Properties predicted by machine learning for possibly hypothetical materials.

When Ge46Se33Te21 glass is calculated with ML-r2SCAN (remark: a learned potential made the glass), the static dielectric constant is 23.
When NbGeTePd5Pt (P-4) is calculated with ML-r2SCAN, the energy of formation is -0.4 eV per atom.